Estimates, from a fitted model

For each compound: ML-estimated band gap energy [eV]; ML-estimated total thermal conductivity [W/(m K)]; ML-estimated highest zone-center phonon frequency [cm-1]; ML-estimated enthalpy of formation ΔH_f [eV/atom]; ML-estimated Debye temperature θ_D [K]
Sr1.5Ba0.5CdTeO6 3.77, 1.68, 760, -2.27, 385
Al$_{2}$Br$_{2}$GeO$_{6}$ 4.90, 3.77, 910, -2.13, 344
Cs2NaRhF6 3.28, 1.09, 540, -2.65, 273
SnSi7 0.87, 21.1, 500, 0.00, 487
ScOI (scandium oxyiodide) 3.38, 4.04, 580, -2.81, 247
Ag$_{2}$CdGeTe$_{0.01}$S$_{3.99}$ 2.24, 0.64, 390, -0.43, 223
Cs2AgBiBr5.9I0.1 2.16, 0.337, 180, -1.25, 136
MnNi$_{0.6}$Fe$_{0.4}$As$_{2}$S$_{6}$ 1.27, 1.79, 430, -0.42, 262
Zn8I3O10 3.18, 2.47, 670, -1.43, 261
RuCo$_{0.2}$S$_{1.72}$ 0.43, 5.2, 420, -0.59, 403
Cs$_{2}$TcI$_{6}$ 1.40, 0.54, 200, -0.95, 101
Al$_{3}$BrC$_{3}$H$_{9}$O$_{14}$S$_{3}$ (No. 9) 5.96, 1.67, 3400, -1.58, 398
AsGeInS 1.09, 4.67, 320, -0.38, 216
Ba$_{2}$MnGe$_{2}$S$_{6}$O (No. 113) 3.17, 1.08, 640, -1.50, 244
Bi$_{3.6}$Y$_{0.4}$ClI$_{3}$O$_{4}$ 1.79, 0.81, 520, -1.26, 161
Cs$_{2}$AgBi$_{0.29}$Sb$_{0.71}$Br$_{6}$ (No. 225) 2.13, 0.350, 190, -1.24, 138
SnSe$_{0.2}$S$_{1.8}$ (No. 164) 1.96, 3.02, 340, -0.52, 226
Al$_{2}$Cd$_{7}$Se$_{7}$S$_{3}$ 2.29, 1.63, 410, -0.83, 202
Li$_{4}$Sr$_{0.75}$Ba$_{0.25}$N$_{2}$ 1.75, 2.42, 680, -0.51, 451
Cs2NbAgSe2.4S1.6 2.25, 0.54, 420, -1.09, 138
CaSe$_{0.92}$Te$_{0.08}$ 3.88, 5.3, 210, -2.27, 315
Sr$_{0.15}$Ca$_{1.85}$Nb$_{2}$O$_{7}$ 3.89, 1.38, 880, -3.17, 505
K3LaAs2O8 5.37, 1.62, 880, -2.33, 336
Ag$_{2}$CdSnS$_{4}$ 1.82, 0.97, 350, -0.43, 204
Ca$_{2}$ZnSb$_{2}$ 0.71, 1.44, 230, -0.86, 255
Li$_{6}$NCl$_{3}$ 3.47, 2.03, 670, -1.41, 459
CrGeSe$_{3}$ 0.99, 2.78, 350, -0.54, 233
Ag3VS4 1.28, 0.82, 450, -0.42, 178
GeGa$_{4}$Se$_{7}$ 2.48, 1.25, 300, -0.69, 231
CsIn$_{7}$Se$_{11}$ 1.82, 0.85, 250, -0.73, 169
AgHg$_{2}$AlTe$_{4}$ (No. 121) 0.67, 0.73, 310, -0.29, 152
IF$_{2}$ (No. 225) 3.01, 1.36, 530, -1.18, 166